Learned estimates of DFT results for materials that may not exist (not first-principles results):

ML-r2SCAN+rVV10 predicts that monolayer ZrS2 on NbS2 has an unrelaxed work of separation W<sub>sep</sub> of 0.3 J m-2.

ML-r2SCAN+rVV10 gives 1L HfSe<sub>2</sub> in contact with Ti(11-20) an unrelaxed work of separation W<sub>sep</sub> of 2.8 J m-2.

ML-r2SCAN+rVV10 predicts that 1L WSSe (Se side down) in contact with Al(100) has an unrelaxed work of separation W<sub>sep</sub> of 0.4 J m-2.

ML-r2SCAN+rVV10 predicts that monolayer BiOI on HfN(100) has an unrelaxed work of separation W<sub>sep</sub> of 1.0 J m-2.

ML-r2SCAN+rVV10 gives 1L SnS in contact with TaC(100) an unrelaxed work of separation W<sub>sep</sub> of 0.8 J m-2.

ML-r2SCAN+rVV10 predicts that 1L WSSe (Se side down) in contact with Td-WTe<sub>2</sub> has an unrelaxed work of separation W<sub>sep</sub> of 0.3 J m-2.

ML-r2SCAN+rVV10 predicts that 1L PdSe<sub>2</sub> in contact with Mo(110) has an unrelaxed work of separation W<sub>sep</sub> of 4.6 J m-2.

ML-r2SCAN+rVV10 predicts that 1L SnS in contact with RuAl(110) has an unrelaxed work of separation W<sub>sep</sub> of 2.5 J m-2.

ML-r2SCAN+rVV10 predicts that monolayer phosphorene on TiS2 has an unrelaxed work of separation W<sub>sep</sub> of 0.3 J m-2.

ML-r2SCAN+rVV10 predicts that 1L PtTe<sub>2</sub> in contact with Pt(100) has an unrelaxed work of separation W<sub>sep</sub> of 2.1 J m-2.

ML-r2SCAN+rVV10 gives 1L Bi<sub>2</sub>Te<sub>3</sub> in contact with W(111) an unrelaxed work of separation W<sub>sep</sub> of 3.1 J m-2.

ML-r2SCAN+rVV10 predicts that 1L WSi<sub>2</sub>N<sub>4</sub> in contact with Sn(101) has an unrelaxed work of separation W<sub>sep</sub> of 0.3 J m-2.

ML-r2SCAN+rVV10 predicts that monolayer SnS on Ni(111) has an unrelaxed work of separation W<sub>sep</sub> of 1.7 J m-2.

ML-r2SCAN+rVV10 gives 1L InSe in contact with Cd(0001) an unrelaxed work of separation W<sub>sep</sub> of 0.4 J m-2.

ML-r2SCAN+rVV10 gives 1L Bi<sub>2</sub>Se<sub>3</sub> in contact with Cd(10-10) an unrelaxed work of separation W<sub>sep</sub> of 0.5 J m-2.

ML-r2SCAN+rVV10 predicts that monolayer MoSSe (S side down) on TiN(100) has an unrelaxed work of separation W<sub>sep</sub> of 0.8 J m-2.